Estimated by a model fitted to DFT

Compound, Symmetry, System, Theory, Remark, Result
2H-molybdenum disulphide, P6₃/mmc, Zr_{Mo}–Nᵢ, surrogate HSE, -, "binding energy of the complex ((Zr_{Mo}-Nᵢ)⁰ formed from Zr_{Mo}⁻² + Nᵢ⁺¹ + h⁺, energy cost of separating the pair) 1.36 eV"
wurtzite AlN, P63mc, O on N's site next to interstitial C, ML-predicted HSE, shallow levels aren't counted, (+2/+1) level relative to the valence band maximum 1.41 eV
α-quartz SiO2, P3221, Nb on Si's site next to interstitial Cr, ML-HSE, -, "binding energy of the complex ((Nb_{Si}-Crᵢ)⁰ formed from Nb_{Si}⁰ + Crᵢ⁰, energy cost of separating the pair) 1.34 eV"
4H-SiC, P63mc, Cl on Si's site next to interstitial C, estimated HSE, -, "binding energy of the complex ((Cl_{Si}-Cᵢ)⁺¹ formed from Cl_{Si}⁺¹ + Cᵢ⁰, energy cost of separating the pair) 3.93 eV"
m-hafnia, -, K_{Hf}–La_{Hf}, estimated HSE, shallow levels aren't counted, (-1/-2) level's depth below the conduction band minimum 4.51 eV
diamond cubic Si, Fd-3m, Bi on Si's site next to Pd on Si's site, estimated HSE, -, "binding energy of the complex (neutral pair from neutral constituents, energy cost of separating the pair) 0.82 eV"
gallium antimonide (GaSb), F4̄3m, "migration of the hafnium interstitial, zinc-blende, charge state +2", ML-r²SCAN, -, migration barrier 1.46 eV
sinoite (disilicon dinitride oxide), -, W_{Si}–Hᵢ, ML-estimated HSE, -, "binding energy of the complex (neutral pair from neutral constituents, energy cost of separating the pair) 1.93 eV"
zircon-type hafnium orthosilicate, -, Ti_{Si}–Nᵢ, ML-estimated HSE, -, "binding energy of the complex (Fermi energy at the conduction band edge, energy cost of separating the pair) -0.71 eV"
cubic yttria, Ia3̄, F_{O}–Sn_{Y}, ML-HSE, shallow levels aren't counted, (0/-2) level relative to the valence band maximum 5 eV
indium(III) oxide (In₂O₃), Ia3̄, "migration of the nickel interstitial, bixbyite, charge state 0", surrogate r²SCAN, -, migration barrier 1.05 eV
alpha-stannous oxide, -, Sc_{Sn}–Nᵢ, ML-estimated HSE, -, "binding energy of the complex ((Sc_{Sn}-Nᵢ)⁰ formed from Sc_{Sn}⁻¹ + Nᵢ⁺¹, energy cost of separating the pair) 0.84 eV"
HfZrO4, Pc, "B on Hf's site next to Sr on Zr's site, an ordered alloy", ML-estimated HSE, shallow levels aren't counted, (0/-1) level relative to the valence band maximum 1.05 eV
cubic scandia, Ia3̄, Ge_{Sc}–W_{Sc}, ML-predicted HSE, -, "binding energy of the complex ((Ge_{Sc}-W_{Sc})⁻³ formed from Ge_{Sc}⁻¹ + W_{Sc}⁻², energy cost of separating the pair) 0.49 eV"
rutile germania, -, In_{Ge}–Na_{Ge}, ML-predicted HSE, shallow levels aren't counted, (-2/-3) level's depth below the conduction band minimum 1.82 eV
A-type lanthana, -, Cl_{O}–Crᵢ, ML-HSE, -, "binding energy of the complex ((Cl_{O}-Crᵢ)⁰ formed from Cl_{O}⁺¹ + Crᵢ⁻¹, energy cost of separating the pair) 0.5 eV"
zinc-blende gallium(III) phosphide, -, Cd_{Ga}–Li_{Ga}, ML-predicted HSE, shallow levels aren't counted, (0/-1) level relative to the valence band maximum 0.19 eV
beta-Ga2O3, C2/m, interstitial F next to interstitial Li, ML-HSE, -, "binding energy of the complex (neutral pair from neutral constituents, energy cost of separating the pair) 3.7 eV"
SiGe, F-43m, "Mn migration by the interstitial mechanism, ordered zinc-blende, charge +2", ML-predicted HSE, -, migration barrier 0.76 eV
zirconium dioxide (ZrO₂), P2₁/c, "migration of the vanadium interstitial, monoclinic, charge state +1", ML-estimated HSE, -, migration barrier 2.63 eV
rutile SnO2, P42/mnm, Ga on Sn's site next to S on O's site, estimated HSE, -, "binding energy of the complex (neutral pair from neutral constituents, energy cost of separating the pair) 1.37 eV"
alpha-germanium, -, Se_{Ge}–Te_{Ge}, ML-estimated HSE, -, "binding energy of the complex (neutral pair from neutral constituents, energy cost of separating the pair) 0.42 eV"
B1 magnesia, -, Coᵢ–Hᵢ, ML-predicted HSE, -, "binding energy of the complex ((Coᵢ-Hᵢ)⁻¹ formed from Coᵢ⁰ + Hᵢ⁻¹, energy cost of separating the pair) 0.54 eV"
β-silicon nitride, -, Al_{Si}–As_{N}, estimated HSE, -, "binding energy of the complex ((Al_{Si}-As_{N})⁺² formed from Al_{Si}⁰ + As_{N}⁺², energy cost of separating the pair) 1.65 eV"